- Sc2ReC2 (Pnma): ML-r2SCAN, quasi-harmonic to first order r²SCAN orientation-averaged coefficient of linear thermal expansion at room temperature 6.1 ppm/K
- Mn7C (I4/mmm), (101) surface: ML-r2SCAN electron work function 3.83 eV
- Sc3ClTe2 (R-3m): ML-r2SCAN+rVV10, quasi-harmonic to first order r²SCAN orientation-averaged coefficient of linear thermal expansion at room temperature 15.7 ppm/K
- LaPd5Ge3 (Cmcm, #63): ML-r2SCAN formation enthalpy -0.71 eV/atom
- Cs2Y3BO4N2 (R-3m, #166), at 300 K: ML-r2SCAN κ_L (isotopically pure) 4.1 W/m·K
- ZrNbGe (110) (I4/mmm, #139): ML-RPBE adsorption energy of atomic hydrogen at the GGA-RPBE level -1.00 eV
- RbZn2Ni8 (20-1) (Cm, #8): ML-RPBE adsorption energy of atomic oxygen at the GGA-RPBE level -0.06 eV
- Fr2Rb6TaTl4Sb3O16 (Cm, #8), V_Tl center: ML-r2SCAN+rVV10 with HSE06 band edges (remark: further charges may be stable) trap level E_t − E_v (0/-1) 1.05 eV
- caesium magnesium chloride (CsMgCl3) (Pm-3m, #221), (110) face: ML-r2SCAN+rVV10 specific surface energy 0.39 J m-2
- Cu(O2)F (Pmn21, #31): ML-r2SCAN formation enthalpy -0.69 eV/atom
- HfZr3Ir2 (Pmc21): ML-r2SCAN Drude plasma frequency 2.74 eV
- Sr3MgPtO6 (R-3c, #167), V_Pt center, in the growth that favours it most: ML-r2SCAN with HSE06 band edges (remark: further charges may be stable) ΔH_f (E_F = E_VBM + E_g/2) 1.85 eV
- Na2Nb2SeS3 (P3m1), Na vacancy: ML-HSE06 (remark: further charges may be stable) trap level E_t − E_v (0/-1) 0.02 eV
- Zn (P63/mmc), dilute Y solute: ML-r2SCAN solution enthalpy referenced to the pure solute element -0.56 eV
- Ba2TaSbF14 (111) (P42/mmc, #131): ML-r2SCAN ionization energy 9.40 eV
- MgRh2Ga3 (Cmcm): ML-r2SCAN Drude plasma frequency 4.58 eV
- P63/mmc Mg(0001) on I4/mmm Ba4Sb2O(101): ML-r2SCAN+rVV10 with HSE06 band edges (remark: this method failed a lab check) n-type Schottky barrier 0.16 eV
- crystalline Hf3ReN4/a-SiO2 stack: ML-r2SCAN (remark: a learned potential made the glass) rigid work of separation 0.64 J m-2
- Al(001)/Ni2Si(210) stack: ML-r2SCAN+rVV10 (remark: this method failed a lab check) ideal work of separation (W_sep) 3.05 J m-2
- amorphous As45Ta30Al25 oxynitride with 29% N: ML-r2SCAN (remark: a learned potential made the glass) form. energy -2.03 eV/atom
- Sr4SnSe2 (Pnma, #62), V_Se^{0} center, Se-rich: ML-r2SCAN+rVV10 E_form 5.02 eV
- Na2CrTi2S6 (C2/m, #12): ML-r2SCAN m_e* 1.64 m_0
- CaSbO2I (130) (Cmcm, #63): ML-r2SCAN specific surface energy 0.38 J m-2
- ErNiSb(110) with a Ca2Sn(100) overlayer: ML-r2SCAN+rVV10 with HSE06 band edges (remark: 4f levels left out) VBO (Ca2Sn − ErNiSb) 0.05 eV